# Properties predicted by machine learning for possibly hypothetical materials

BaPtSi [I4₁md]; ML-r2SCAN; shear modulus 29.2 GPa
Pd₅Si₃ [P4/mmm]; ML-r2SCAN; shear modulus 44.9 GPa